* LaY3InPSe2 (P2/m): ML-r2SCAN+rVV10 lowest plasmon energy 14.5 eV
* Ca2Cu4AuGa3 (P-4m2): ML-r2SCAN meta-GGA lowest plasmon energy 12.1 eV
* Ag17Ba2 (Pbcm, orthorhombic): ML-r2SCAN meta-GGA lowest plasmon energy 6.5 eV
* CaIrPtGa2 (P4/nmm): ML-r2SCAN meta-GGA lowest plasmon energy 13.6 eV
* PtLaGeP (P4/nmm, tetragonal): ML-r2SCAN meta-GGA lowest plasmon energy 14.5 eV
* InNi9Ti2 (P4/mmm, tetragonal): ML-r2SCAN meta-GGA lowest plasmon energy 12.7 eV
* Nb5Ge6 (Cmmm, orthorhombic): ML-r2SCAN meta-GGA lowest plasmon energy 19.6 eV
* B2PdAl3 (P4/mmm): ML-r2SCAN meta-GGA lowest plasmon energy 18.9 eV